Estimates for ideal, clean interfaces

Within ML-estimated r²SCAN+rVV10, the K3OI(100)/Gd2Ti2O7(100) interface is found to have a work of separation of 1.5 J/m².

Within ML-estimated r²SCAN+rVV10, the CaSe(100)/K3As(0001) interface is found to have a work of separation of 0.3 J/m².

the Pd7Se2(10-1)/LaCd(100) interface was studied in ML-estimated r²SCAN+rVV10, where its work of separation equals 3.9 J/m².

Within ML-estimated r²SCAN+rVV10, the ZrH2(101)/HfH2(101) interface is found to have a work of separation of 3 J/m².